# Learned estimates of DFT results for known or invented materials

ML-DFT-HSE06 run on IrBiO₂F₈ (114) in Immm, from the bulk band edges finished: ionization potential (IP) = 9.74 eV
ML-r2SCAN+rVV10 run on Hf(BF₄)₄ in P-43m finished: shear modulus of elasticity = 9.4 GPa
ML-r2SCAN+rVV10 run on TlTe₂As₅Pd₆ in P2 finished: predicted electronic band gap = 0.00 eV
ML-r2SCAN+rVV10 with HSE06 band edges run on Zn(10-10)–ML PtSe₂ interface (remark: this method failed a lab check) finished: n-SBH = 0.74 eV
an ML model of a dielectric-dependent hybrid + spin-orbit coupling run on NaSbO3/LaGa0.75Sc0.25O3 on Ba0.5Sr0.5TiO3(001) (remark: this method failed a lab check) finished: VBO (first layer relative to the second layer) = -0.67 eV
ML-DFT-r2SCAN run on HgHf₂Te₅ (130) in Cmcm finished: ionization potential (IP) = 5.20 eV
ML-DFT-r2SCAN run on CaMg₇Cu₅ in Imm2 finished: plasma frequency = 5.09 eV
ML-r2SCAN+rVV10 run on Ga(010) coating on Mn5Si3-structured Ti₅Si₃(10−10) (remark: this method failed a lab check) finished: work of separation = 2.62 J/m^2
ML-DFT-r2SCAN run on Ta5B6 on β-Ga2O3(100) finished: interface energy = 1.36 J/m^2
ML-DFT-r2SCAN run on SrAg₂ZnF₈ in P-1 finished: hole eff. mass = 9.2 m0
ML-DFT-r2SCAN run on monazite-type yttrium(III) phosphate, 300 K finished: lattice thermal conductivity κ_pure of isotopically pure material = 3.5 W/m·K
ML-DFT-r2SCAN run on amorphous SiO₂/HfO₂ with a mixed-oxide dipole layer (75% Na, 25% Gd) (remark: a learned potential made the glass; this method failed a lab check; the HfO2 is largely crystalline) finished: gate threshold voltage shift = -1.347 V
ML-DFT-r2SCAN run on amorphous Ni26B42Zr32 (remark: a learned potential made the glass) finished: formation energy = -0.45 eV/atom
ML-DFT-r2SCAN run on amorphous SiO₂/HfO₂ with a mixed-oxide dipole layer (50% Sc, 50% Tm) (remark: a learned potential made the glass; this method failed a lab check; the HfO2 is largely crystalline) finished: gate threshold voltage shift = -0.184 V
ML-r2SCAN+rVV10 run on tetragonal AgTaF₆(102) covered by cubic Cu₃Au(111) (remark: this method failed a lab check) finished: work of separation = 0.70 J/m^2
ML-r2SCAN+rVV10 with HSE06 band edges run on Al₃Sc(111) coating on fluorite-structured SrF₂(110) finished: n-SBH = 2.89 eV
ML-DFT-r2SCAN run on Pd₂BiSb in Pbcm finished: plasma frequency = 5.73 eV
ML-DFT-r2SCAN run on tristrontium dinitride (Sr₃N₂) in P6₃/mmc finished: r2SCAN high-frequency relative permittivity = 6.58
ML-DFT-HSE06 run on Li2MnVF6 in R3, (40-41) surface, from the bulk band edges finished: ionization potential (IP) = 4.91 eV
ML-DFT-r2SCAN run on Sc17GaMo3O36 in P1, (1-11) surface finished: surface formation energy = 1.05 J/m^2
ML-DFT-r2SCAN run on KRb₂Ni₃P₃O₁₂ in P1 finished: static dielectric constant = 6.9
ML-DFT-r2SCAN run on amorphous Si58Mg42 oxynitride with 22% N (remark: a learned potential made the glass) finished: formation energy = -2.47 eV/atom
ML-r2SCAN+rVV10 run on Ba₅AgAu₂ in I4/mcm finished: predicted electronic band gap = 0.00 eV
ML-r2SCAN, quasi-harmonic to first order run on YHf₄Sc₃C₂N₆ in Pmmn finished: r²SCAN orientation-averaged coefficient of linear thermal expansion at room temperature = 6.7 10⁻⁶/K
ML-DFT-r2SCAN run on Ca₃SrO₄ in I4/mmm, temperature: 300 finished: isotopically pure average lattice thermal conductivity at room temperature (r2SCAN, BTE) = 10.5 W/m·K
ML-DFT-r2SCAN run on BeGa₂Te₄ in I-4 finished: formation energy per atom = -0.42 eV/atom
ML-r2SCAN+rVV10 run on P6/mmm LaCu2(0001) on Fm-3m BaS(100) (remark: this method failed a lab check) finished: work of separation = 0.95 J/m^2
ML-r2SCAN+rVV10 with HSE06 band edges run on Na(110) coating on rutile-structured MgF₂(110) finished: n-SBH = 1.47 eV
ML-r2SCAN+U run on Sr₃ZrV₂O₉ in C2 finished: electron band mass = 1.19 m0
ML-DFT-r2SCAN run on Cs₃Fe₈SnRh₂Se₂₂ in P2₁/c finished: formation energy per atom = -0.56 eV/atom
ML-r2SCAN+rVV10 run on tantalum disulphide (TaS₂) in R-3m, (10-110)-oriented surface finished: electron work function = 5.13 eV
ML-r2SCAN+rVV10 run on amorphous Ge37Se36W27 (remark: a learned potential made the glass) finished: elastic modulus (E) = 60 GPa